Values estimated by a neural network for materials that may not exist (not calculations)

Q: What does ML-HSE06 give for barium cyanate(11-20) (No. 161) (from the bulk band edges)?
A: The E_vac − E_VBM is 6.10 eV.

Task: estimate the ML-r²SCAN result for Li4Ca2MgSi2N6(20-1) (No. 12) (from the bulk band edges).
Answer: E_vac − E_VBM 3.45 eV

Q: What does ML-r²SCAN give for cadmium indate(100) (No. 227) (from the bulk band edges)?
A: The E_vac − E_VBM is 6.24 eV.

Q: What does ML-HSE06 give for the (110) surface of AgAlS2 (I-42d) (from the bulk band edges)?
A: The E_vac − E_VBM is 6.86 eV.

Q: What does ML-HSE06 give for BeCr2Se4(100) (No. 227) (from the bulk band edges)?
A: The E_vac − E_VBM is 5.98 eV.

Q: What does ML-r²SCAN+rVV10 give for the (100) surface of Ca2ZnSe3 (Pnma) (from the bulk band edges)?
A: The E_vac − E_VBM is 5.26 eV.

Q: What does ML-r²SCAN+rVV10 give for Mg2Cd3Te5(001) (No. 119) (from the bulk band edges)?
A: The E_vac − E_VBM is 5.58 eV.

Q: What does ML-r²SCAN give for Cs3NaTiO4(10-4) (No. 11) (from the bulk band edges)?
A: The E_vac − E_VBM is 3.38 eV.

Task: estimate the ML-HSE06 result for Cs2MnSe2(130) (No. 72) (from the bulk band edges).
Answer: E_vac − E_VBM 3.23 eV

Task: estimate the ML-HSE06 result for Ba16BiP7O24N8(110) (No. 8) (from the bulk band edges).
Answer: E_vac − E_VBM 3.94 eV

Task: estimate the ML-r²SCAN+U result for FeCdO4·H2O(001) (No. 2) (from the bulk band edges).
Answer: E_vac − E_VBM 6.30 eV

Task: estimate the ML-r²SCAN+U result for TmMoF6(0001) (No. 193) (from the bulk band edges) (remark: 4f levels left out).
Answer: E_vac − E_VBM 7.38 eV